# Surrogate-model predictions for possibly hypothetical materials

| compound | space group | theory | valence-band hole effective mass [m_0] |
|---|---|---|---|
| Cd6Ta2O11 | Pnc2 | ML-DFT-r2SCAN | 3.4 |
| CsMo3O8 | P-3 | ML-r²SCAN+U | 3.6 |
| Li<sub>4</sub>Ge<sub>3</sub>O<sub>12</sub> | I-43d, #220 | ML-DFT-r2SCAN | 11.4 |
| Rb<sub>3</sub>TiF<sub>7</sub> | P4/mbm, #127 | ML-DFT-r2SCAN | 5.2 |